MnPt₃Y₂ (space group P4/mmm) by ML-r²SCAN => bulk modulus 131 GPa
PdMg₃Hg₄ (001) surface (space group P4/mmm) by ML-PBEsol => workfunction 4.1 eV